Machine-learning estimates, not calculations

{"formula": "monoclinic HfO2", "sg": "P21/c", "case": "Mn substituting for Hf and In occupying one Hf site on neighbouring sites", "xc": "ML-predicted HSE06", "pair binding energy at total charge -2 [eV]": -0.06}
{"formula": "4H-silicon carbide", "sg": "P6_3mc", "case": "defect pair of the vanadium interstitial and a C vacancy", "xc": "ML-predicted HSE06", "Eb (energy released on pairing) for V_C^{•} + vanadium_i^{•} ⇌ (V_C–vanadium_i)^{••} [eV]": 2.56}
{"formula": "wurtzite GaN", "case": "interstitial Li atom immediately neighbouring the Li interstitial", "xc": "surrogate HSE06", "reaction energy gain for Li_i(+1) + Li_i(+1) → Li_i–Li_i(+2) [eV]": -0.29}
{"formula": "wurtzite AlN", "case": "S on the N site beside Fe in place of one Al atom", "xc": "ML-HSE06", "E_B (neutral) [eV]": 3.1}
{"formula": "diamond cubic Si", "sg": "Fd-3m", "case": "nearest-neighbour configuration of Cu at an interstitial site and the Ag-on-Si substitution", "xc": "surrogate HSE06", "fixed-charge binding energy (q = 0) [eV]": 0.99}
{"formula": "α-Al2O3", "case": "As on O's site next to Be on Al's site", "xc": "estimated HSE06", "neutral-state association energy [eV]": 2.88}